# Neural-network predictions for materials that may not exist (not calculations)

compound; symmetry; method; bulk modulus B_0 [GPa]
NaScGaHf2N5; P3m1; ML-r2SCAN; 162
AuScLa2SrO6; I4mm; ML-r2SCAN+D4; 117
Y20Si6Bi3P3; P4/m; ML-r2SCAN+rVV10; 71
VCrMnO6; P-42_1m; ML-r2SCAN+U; 233
Ti3Ir2Pd; P4/mmm; ML-r2SCAN; 209
Al14Se6S15; P2_1/m; ML-r2SCAN+rVV10; 45
TaTiGdO6; Pna2_1; ML-r2SCAN; 183
TiNb3(PO4)6; P1; ML-r2SCAN+U; 62